Rough figures, taken from calculations and perturbed at random

Formula & Symmetry & System & Functional & Remark & Result \\
\hline
SrTiO$_3$ (STO) & No. 140 & migration of the Br interstitial, tetragonal, q = -1 & approximate DFT (r2SCAN) & r2SCAN's barrier changed by +0.34 eV from the smaller supercell to the larger, so it may not be converged in the cell's size & E$_m$ (3D) 1.56 eV \\
Ga$_2$O$_3$ (gallium(III) oxide) & No. 12 & migration of the Cl interstitial, β-phase, q = +1 & approximate hybrid DFT (HSE06) & - & migration barrier along [0 1 0] 0.61 eV \\
Ni & Fm-3m & Al migration by the vacancy mechanism, fcc, on Ni's site, paired with a vacancy of Ni & approximate DFT (r2SCAN) & - & E$_m$ (3D) 1.56 eV \\
Y$_3$Al$_5$O$_{12}$ (yttrium aluminum garnet) & No. 230 & migration of the Ru interstitial, garnet, q = +4, unpaired electrons: 2 & approximate hybrid DFT (HSE06) & In r2SCAN a form with the displaced host atom further from the guest, or the host further rearranged, lies up to 0.2 eV below the lowest compact form & E$_m$ (3D) 1.65 eV \\
BeO (beryllia) & No. 186 & migration of the Cl interstitial, wurtzite, q = +1 & approximate hybrid DFT (HSE06) & - & E$_m$ in the (0 0 1) plane 2.33 eV \\
ZnO (zinc(II) oxide) & - & Zn-vacancy-assisted migration of Zn-site Al, q = -1 & approximate hybrid DFT (HSE06) & - & E$_m$ in the (0 0 1) plane 1.11 eV \\
TiO$_2$ (titania) & No. 136 & migration of the Ca interstitial, rutile, q = +2 & approximate DFT (r2SCAN) & The test that the top is a first-order saddle didn't settle & migration barrier along [0 0 1] 1.61 eV \\
BN (boron nitride) & No. 216 & migration of the Pt interstitial, zinc-blende, q = 0 & approximate DFT (r2SCAN) & - & E$_m$ (3D) 4.25 eV \\
SiC & P63mc & Co migration by the interstitial mechanism, 4H, charge +1, unpaired electrons: 2 & approximate DFT (r2SCAN) & - & E$_m$ in the (0 0 1) plane 1.57 eV \\
ZrSiO$_4$ (zirconium orthosilicate) & No. 141 & migration of the B interstitial, zircon-type, q = -1 & approximate DFT (r2SCAN) & - & E$_m$ (3D) 1.01 eV \\
Si (silicon) & - & migration of the H interstitial, q = -1 & approximate hybrid DFT (HSE06) & - & E$_m$ (3D) 0.21 eV \\
GaSb (gallium antimonide) & - & migration of the Al interstitial, q = +1 & approximate hybrid DFT (HSE06) & - & E$_m$ (3D) 1.22 eV \\
Y$_2$O$_3$ (yttria) & No. 206 & migration of the Al interstitial, bixbyite, q = +3 & approximate hybrid DFT (HSE06) & - & E$_m$ (3D) 1.71 eV \\
HfZrO$_4$ (HZO) & No. 7 & migration of the Fe interstitial, ordered ferroelectric, q = 0, unpaired electrons: 2 & approximate DFT (r2SCAN) & - & migration barrier along [1 0 0] 1.84 eV \\
HfO2 & Pca21 & C migration by the interstitial mechanism, polar orthorhombic, charge -2 & approximate DFT (r2SCAN) & - & migration barrier along [0 0 1] 1.45 eV \\
Ir (iridium) & - & Ir-vacancy-assisted migration of Ir-site Mo & approximate DFT (r2SCAN) & - & E$_m$ (3D) 2.62 eV \\
GaN (gallium(III) nitride) & - & migration of the Fe interstitial, q = +1, unpaired electrons: 3 & approximate hybrid DFT (HSE06) & - & E$_m$ in the (0 0 1) plane 0.65 eV \\
GeO$_2$ (germania) & No. 152 & migration of the Al interstitial, α-quartz, q = +1 & approximate DFT (r2SCAN) & - & E$_m$ (3D) 3.11 eV \\
BAs & F-43m & Mg migration by the vacancy mechanism, zinc-blende, on B's site, paired with a vacancy of B, charge -4 & approximate DFT (r2SCAN) & The guest and the vacancy have formal charges of one sign, so they may repel, and be kept together only by the definition; The r2SCAN search in 216 sites also met a path whose top is at only about 3.3 eV; The program warned of excitonic_instability at the lowest form or on the highest hop, so an electronic state may not be the lowest; At the highest saddle the closed shell isn't the lowest electronic state; In r2SCAN a state with 2 unpaired electrons is lower at the lowest form or the saddle, and no path was calculated in it & E$_m$ (3D) 3.7 eV \\
Al2O3 & R-3c & Si migration by the interstitial mechanism, corundum, charge 0 & approximate hybrid DFT (HSE06) & - & E$_m$ in the (0 0 1) plane 2.2 eV \\
ZrO$_2$ (zirconium dioxide) & No. 14 & Zr-vacancy-assisted migration of Zr-site Y, monoclinic, q = -5 & approximate DFT (r2SCAN) & The guest and the vacancy have formal charges of one sign, so they may repel, and be kept together only by the definition & migration barrier along [0 0 1] 2.14 eV \\
SnO$_2$ (stannic oxide) & No. 136 & migration of the P interstitial, rutile, q = +5 & approximate DFT (r2SCAN) & r2SCAN's barrier changed by +0.60 eV from the smaller supercell to the larger, so it may not be converged in the cell's size & migration barrier along [0 0 1] 0.97 eV \\
C (carbon) & No. 227 & C-vacancy-assisted migration of C-site In, diamond-cubic, q = -2, unpaired electrons: 1 & approximate DFT (r2SCAN) & r2SCAN's barrier changed by -0.86 eV from the smaller supercell to the larger, so it may not be converged in the cell's size & E$_m$ (3D) 9.6 eV \\
SiGe & No. 216 & migration of the Be interstitial, ordered zinc-blende, q = +2 & approximate DFT (r2SCAN) & - & E$_m$ (3D) 0.39 eV \\